Output of a DFT surrogate for possibly hypothetical materials (not simulated directly)

formula & symmetry & system & theory & result \\
\hline
C$_2$H$_6$O$_6$Sr & P2$_1$2$_1$2$_1$, #19 & - & ML-r2SCAN meta-GGA & isotropic average of the lattice thermal conductivity tensor at room temperature without isotopic disorder (phonon Boltzmann equation, r2SCAN meta-GGA) 1.29 W/(m K) \\
La$_3$Bi$_3$S$_4$Cl$_2$O$_4$ & I4mm, #107 & T/K = 300 & ML-r2SCAN meta-GGA & lattice contribution to thermal conductivity in the isotopically pure limit 2.31 W/(m K) \\
MgSnAs$_2$ & I$\bar{4}$2d, #122 & temperature: 300 & ML-r2SCAN meta-GGA & isotropic average of the lattice thermal conductivity tensor at room temperature without isotopic disorder (phonon Boltzmann equation, r2SCAN meta-GGA) 14.1 W/(m K) \\
RhPTe & P2, #3 & temperature: 300 & ML-r2SCAN+rVV10 & isotropic average of the lattice thermal conductivity tensor at room temperature without isotopic disorder (phonon Boltzmann equation, r2SCAN meta-GGA) 27.4 W/(m K) \\